formula; space group; system; theory; remark; result
orthorhombic KSmO2 (potassium samarium oxide); No. 38; -; ML-DFT-r2SCAN; -; average LTC at 300 K excluding isotope scattering, from r2SCAN Boltzmann transport calculations 6 W m-1 K-1
orthorhombic Ba2SmAlTe5 (barium samarium aluminum telluride); No. 36; -; ML-r2SCAN+rVV10; -; bulk elastic modulus 33 GPa
cubic Si (100) covered by orthorhombic GeAsSe (001); -; -; ML-r2SCAN+rVV10 with HSE06 band edges; -; valence band offset ΔE_v (positive if lower in the substrate) -0.5 eV
cubic cadmium monosulfide; No. 216; S vacancy (V_{S}); ML-DFT-HSE06; further charges may be stable; (+/0) level relative to the valence band maximum 1.4 eV
monoclinic SrTeSe2; No. 6; F substituting for Se (F_{Se}), under the most favorable growth conditions for the defect; ML-r2SCAN+rVV10 with HSE06 band edges; further charges may be stable; defect formation energy at mid-gap 1.3 eV
tetragonal Li2ClBi(3 0 1); No. 139; -; ML-r2SCAN+rVV10; -; γ_surf 0.4 J/m²
Bi2Te2Se; R-3m; interstitial H; ML-DD-RSH-CAM; further charges may be stable; (+/0) level relative to the valence band maximum 0.6 eV
InxGa1−xAs (x = 0.75)/GaAs1−xSbx (x = 0.5) heterostructure, coherently strained to (110)-oriented InAs; -; -; ML-HSE06 + spin-orbit coupling; this method failed a lab check; conduction band offset ΔE_c (positive if lower in the first layer) 0.4 eV
NbIr/6H-SiC (000-1) interface; -; -; ML-r2SCAN with HSE06 band edges; this method failed a lab check; n-SBH 0.9 eV
rhombohedral CaTiB2O6; No. 148; -; ML-DFT-r2SCAN; -; ε_s 14
trigonal intermetallic Hf3IrCu2; No. 164; -; ML-DFT-r2SCAN; -; E_f -0.5 eV/atom
a-B44.4O33.3N22.2; -; -; ML-DFT-r2SCAN; a learned potential made the glass; static relative permittivity 4.4
W in Pd at 400 K; -; -; ML-DFT-r2SCAN; -; free energy of grain boundary segregation -0.2 eV
triclinic intermetallic HfSn9In2(1 2 1); No. 1; -; an ML model of the study of adsorption in HSE06 (starting from r2SCAN's structures); -; HSE06 adsorption energy of CO -1.2 eV
triclinic Ga6Cr6Mn3Sr12Ge2; No. 2; -; ML-DFT-r2SCAN; -; intraband plasma frequency 1.3 eV
ZrTa/a-Al2O3 gate stack; -; -; ML-DFT-r2SCAN; "a learned potential made the glass; this method failed a lab check"; Φ_m,eff 3.7 eV